These calculated values have been blurred a little, so none is exact.

The entry for Ca_Zr-Al_Zr in monoclinic ZrO2 (#14) records the approximate PBE0 binding energy (positive if they attract) (Al_Zr(-1) + Ca_Zr(-2) → Al_Zr–Ca_Zr(-3)) as 0.2 eV.
We report the approximate r2SCAN binding energy (positive if they attract) (Be_Al(-1) + Ti_Al(0) → Be_Al–Ti_Al(-1)) for Ti_Al-Be_Al in w-AlN as 0.3 eV.
For reference, the approximate HSE06 binding energy (positive if they attract) (Fermi level at the host's own trapped hole's level) for V_Sc-Zr_Sc in bixbyite Sc2O3 (remark: the host may rearrange around Zr_Sc–v_Sc(+2); the host may rearrange around v_Sc(+2); a lower state of v_Sc(+2) may be missing) is -0.45 eV.
The entry for O_As-N_As in zinc-blende GaAs (remark: the host may rearrange around N_As–O_As(-1); the host may rearrange around O_As(-1)) records the approximate r2SCAN binding energy (positive if they attract) (N_As(0) + O_As(-1) → N_As–O_As(-1)) as about 0.91 eV.
This section concerns B on Mg's site next to Sc on Mg's site in MgO (Fm-3m) (remark: B_Mg–Sc_Mg(-2) has rearranged away from the named sites; some electrons of B_Mg(-2) may be the host's own), whose binding energy (positive if they attract) (B_Mg(-2) + Sc_Mg(0) → B_Mg–Sc_Mg(-2)) in approximate HSE06 is about 1.7 eV.
For F_i-F_i in InGaZnO4 (#10, an ordered alloy) (remark: F_i can rearrange into a lower defect), the binding energy (positive if they attract) (Fermi level at mid-gap) at the approximate HSE06 level of theory is 1.30 eV.
What does approximate PBE0 give for the binding energy (positive if they attract) (B_Mg(+1) + Ti_Mg(+2) → B_Mg–Ti_Mg(+3)) of Ti_Mg-B_Mg in periclase (MgO) (remark: B_Mg–Ti_Mg can rearrange into a lower defect)? about 0.0 eV.
If approximate HSE06 is used for Li_Zn-Al_Zn in InGaZnO4 (#10, an ordered alloy), the resulting binding energy (positive if they attract) (Al_Zn(+1) + Li_Zn(0) → Al_Zn–Li_Zn(+1)) is -0.10 eV.
Note on N_O-Al_Zn in InGaZnO4 (#10, an ordered alloy): binding energy (positive if they attract) (Al_Zn(+1) + N_O(0) → Al_Zn–N_O(+1)) with approximate r2SCAN is -0.09 eV.
If you need the binding energy (positive if they attract) (Ge_Y(-3) + H_i(-1) → Ge_Y–H_i(-4)) for Ge on Y's site next to interstitial H in cubic Y2O3 (Ia-3) (remark: some electrons of Ge_Y–H_i(-4) may be the host's own; some electrons of Ge_Y(-3) may be the host's own), approximate r2SCAN gives about -0.81 eV.
For reference, the approximate HSE06 binding energy (positive if they attract) (Fermi level at the valence band's top) for Zn_Ga-Li_Zn in InGaZnO4 (#10, an ordered alloy) is 0.10 eV.
The table lists the approximate r2SCAN binding energy (positive if they attract) (Ge_In(+1) + Mo_In(+3) → Ge_In–Mo_In(+4)) for Ge on In's site next to Mo on In's site in bixbyite In2O3 (Ia-3) as -0.56 eV.
What does approximate HSE06 give for the binding energy (positive if they attract) (Fermi level at the conduction band's bottom) of H_i-C_i in Si-I? about 1.99 eV.
The entry for O_N-Mg_B in h-BN (#194) records the approximate r2SCAN binding energy (positive if they attract) (Mg_B(0) + O_N(+1) → Mg_B–O_N(+1)) as 2.63 eV.
Note that the approximate r2SCAN binding energy (positive if they attract) (v_C(0) + v_C(+1) → v_C–v_C(+1)) for V_C-V_C in 4H-SiC (#186) is 1.4 eV.
Density functional theory with approximate r2SCAN puts the binding energy (positive if they attract) (C_Si(0) + Te_Si(0) → C_Si–Te_Si(0)) for Te_Si-C_Si in Si-I at 1.28 eV.
For Be on Ga's site next to interstitial F in wurtzite GaN (P63mc) (remark: Be_Ga–F_i can rearrange into a lower defect; F_i can rearrange into a lower defect), approximate r2SCAN gives the binding energy (positive if they attract) (Be_Ga(-1) + F_i(+1) → Be_Ga–F_i(0)) as 1.6 eV.
For V_N-V_B in h-BN (#194) (remark: v_B can rearrange into a lower defect), the binding energy (positive if they attract) (v_B(-1) + v_N(0) → v_B–v_N(-1)) at the approximate r2SCAN level of theory is 6.3 eV.
